Rough figures, taken from calculations and perturbed at random.

Next is Pca21 Bi2MoO6(100) on P-4m2 AlGaAs2(112) [zincblende (110)], where approximate r2SCAN+rVV10 with HSE06 band edges puts the VBO (film − the substrate) at -2.9 eV.
The approximate HSE06 bulk-to-interface segregation energy ΔE_seg (Si₀.₅Ge₀.₅ bulk reference) for Pb incorporated on Ge or Si sites at the boundary between the Si₀.₅Ge₀.₅ layer and the underlying Si(001) (1.69×10¹⁴ per cm²) (remark: the alloy is an ordered stand-in) is 0.06 eV.
For a Σ3 twist (110) grain boundary in Cu with C in hole 2, approximate r²SCAN gives the per-defect segregation energy as about -0.9 eV.
Evaluating the CBO (film − the substrate) for a monoclinic HfZrO₄ (001) [ferroelectric hafnia (100)]/orthorhombic Ca₂Si (001) stack with approximate r2SCAN+rVV10 with HSE06 band edges gives 0.3 eV.
Approximate HSE06 | Ca replacing Ga complexed with Mn replacing Ga in hexagonal gallium nitride | E(−/2−) - E_VBM | 1.82 eV
Question: For InAs/Hg₀.₃₁₂₅Zn₀.₆₈₇₅Se₀.₇₅Te₀.₂₅ (substrate: Cd₀.₀₆₂₅Mg₀.₉₃₇₅Se(110)), what is the VBO (first layer − the second layer) in approximate HSE06 + spin-orbit coupling? Answer: 0.43 eV.
Approximate HSE06 + spin-orbit coupling CBO (second layer − the first layer) for Si₀.₄₃₇₅Ge₀.₅Sn₀.₀₆₂₅/Ge (substrate: Si₀.₂₅Ge₀.₇₅(001)): 0.1 eV.
For reference, the approximate HSE06 metastable E(7+/6+) - E_VBM for C replacing O complexed with C replacing O in HZO (#7, an ordered alloy) (remark: the host may rearrange around C_O–C_O(+6); C_O–C_O(+6) may not be converged; a level of C_O–C_O may be missing) is about 0.5 eV.
Based on approximate HSE06 + spin-orbit coupling, the segregation energy ΔE_seg vs. bulk for Ga for Si in the film (site 13, with 4 Ti, 2 Ge and 1 Si as neighbours) at a contact of amorphous Ti0.33(Si,Ge)0.67 on Si0.5Ge0.5, sample 4 is estimated at -1.07 eV.
For B replacing Ge complexed with Ga replacing Si in zincblende SiGe (an ordered alloy), the association energy (positive means attraction) for neutral defects expected from approximate HSE06 is about -0.5 eV.
With approximate r²SCAN, the W_sep (unrelaxed) for crystalline Au₃Ta/HfO₂ (remark: a learned potential made the glass) is about 2.31 J m-2.
